Surrogate-model predictions

- cubic BaNbO3(100)/orthorhombic PtO2(110) interface: surrogate r²SCAN+rVV10 (remark: this method failed a lab check: work of separation) work per unit area to separate the interface into two free surfaces 3.57 J m⁻²